Crystal  Space group  Functional  Result
Ga₃Ag₇Ca₂  P2/m, No. 10  ML-r2SCAN  highest plasma frequency 6.31 eV
InPtNiMg  P6̄m2, No. 187  ML-r2SCAN  elastic constant (C12) 115 GPa
In₃Ti₉C₂  Imm2, No. 44  ML-r2SCAN  Debye temperature 441 K
Mn6V4Si2Pd3Pt3  P3m1  ML-r2SCAN  largest spin moment within a sphere 3.73 μB
In4Pt2Cu  I-42d  ML-r2SCAN  elastic constant (C13) 83 GPa
MgK₂SiO₄  Pca2₁, No. 29  ML-r2SCAN+U shifted to the HSE06 gap  onset of direct absorption at 10 per μm 7.38 eV
LuAgO₂  P6₃/mmc, No. 194  ML-r2SCAN  bulk over shear modulus 3.79
HSmMo₂O₈  Cm, No. 8  ML-r2SCAN  formation energy with spin-orbit coupling -2.40 eV/atom